formula & symmetry & case & functional & remark & result \\
\hline
amorphous Si85Sc12Ti3 oxide & - & - & ML-r²SCAN & a learned potential made the glass & formation energy -3.00 eV/atom \\
cubic GaPd₃ & Pm3̄m, cubic & neutral Pd vacancy defect, Pd-rich & ML-r²SCAN & - & formation energy 1.13 eV \\